Estimated by a model fitted to DFT

{"formula": "Pm-3m PrB6(111) on Cmcm NiB(010)", "xc": "estimated r²SCAN+rVV10", "work of separation [J/m²]": 2.04}
{"formula": "trigonal GeO2(01-11) with a Nb2Se3(10-1) overlayer", "xc": "estimated r²SCAN+rVV10", "remark": "this method failed a lab check: work of separation", "work of separation [J/m²]": 0.83}
{"formula": "I-4 Cu2ZnSnS4(100) on Fm-3m SrO(100)", "xc": "estimated r²SCAN+rVV10", "work of separation [J/m²]": 0.34}
{"formula": "Fe(110) with a LiPb(11-20) overlayer", "xc": "estimated r²SCAN+rVV10", "work of separation [J/m²]": 2.13}
{"formula": "TlInSe2(100) with a Sc5Si3(0001) overlayer", "xc": "estimated r²SCAN+rVV10", "remark": "this method failed a lab check: work of separation", "work of separation [J/m²]": 1.9}
{"formula": "NdTe(100) with a Ba3SnO(110) overlayer", "xc": "estimated r²SCAN+rVV10", "work of separation [J/m²]": 0.59}
{"formula": "I4/mcm CuAl2(211) on P6/mmm HfB2(0001)", "xc": "estimated r²SCAN+rVV10", "work of separation [J/m²]": 4.19}
{"formula": "Pnma TiSi(210) on P213 PdGa(100)", "xc": "estimated r²SCAN+rVV10", "work of separation [J/m²]": 2.51}
{"formula": "SrO(100) with a BaMoO4(112) overlayer", "xc": "estimated r²SCAN+rVV10", "work of separation [J/m²]": 0.45}
{"formula": "Fe3Al2Si4(010) with a Ti5Se4(100) overlayer", "xc": "estimated r²SCAN+rVV10", "work of separation [J/m²]": 2.12}
{"formula": "Pnma GdScO3(100) on F-43m AlSb(110)", "xc": "estimated r²SCAN+rVV10", "work of separation [J/m²]": 1.09}
{"formula": "Sc2Si2O7(110) with a tetragonal GeO2(100) overlayer", "xc": "estimated r²SCAN+rVV10", "work of separation [J/m²]": 0.43}
{"formula": "CdGeAs2(100) with an Ag(100) overlayer", "xc": "estimated r²SCAN+rVV10", "remark": "this method failed a lab check: work of separation", "work of separation [J/m²]": 1.21}
{"formula": "P42/mnm MgH2(100) on Fm-3m NaF(100)", "xc": "estimated r²SCAN+rVV10", "work of separation [J/m²]": 0.22}
{"formula": "SrS(100) with a Ca(100) overlayer", "xc": "estimated r²SCAN+rVV10", "remark": "this method failed a lab check: work of separation", "work of separation [J/m²]": 0.5}
{"formula": "I41/amd YSi2(101) on Pnma Sr2Si(001)", "xc": "estimated r²SCAN+rVV10", "remark": "this method failed a lab check: work of separation", "work of separation [J/m²]": 1.23}
{"formula": "Ni(111) with a TaMoN(001) overlayer", "xc": "estimated r²SCAN+rVV10", "work of separation [J/m²]": 2.63}
{"formula": "PtSn2(111) with a Ti5Al2C3(0001) overlayer", "xc": "estimated r²SCAN+rVV10", "work of separation [J/m²]": 2.81}
{"formula": "Pmmn Ag3Sn(001) on F-43m GaSb(100)", "xc": "estimated r²SCAN+rVV10", "remark": "this method failed a lab check: work of separation", "work of separation [J/m²]": 0.94}
{"formula": "BaNb4O6(001) with a CoGa3(001) overlayer", "xc": "estimated r²SCAN+rVV10", "work of separation [J/m²]": 1.65}
{"formula": "Hf5Ge3(10-10) with a Zr3Si(110) overlayer", "xc": "estimated r²SCAN+rVV10", "work of separation [J/m²]": 4.07}
{"formula": "Sb2AsS2(20-1) with a tetragonal HfO2(001) overlayer", "xc": "estimated r²SCAN+rVV10", "work of separation [J/m²]": 0.43}
{"formula": "Cr3C(010) with a Pd3S(001) overlayer", "xc": "estimated r²SCAN+rVV10", "work of separation [J/m²]": 4.3}
{"formula": "CaTiSiO5(100) with a Be(10-10) overlayer", "xc": "estimated r²SCAN+rVV10", "remark": "this method failed a lab check: work of separation", "work of separation [J/m²]": 1.28}